Task: estimate the ML-r2SCAN+rVV10 result for Y4As2Se3 [P-3m1].
Answer: mh* 0.67 mₑ

Task: estimate the ML-r²SCAN result for Al3As3O24Sr6Ti4 [P-3, #147].
Answer: mh* 4.8 mₑ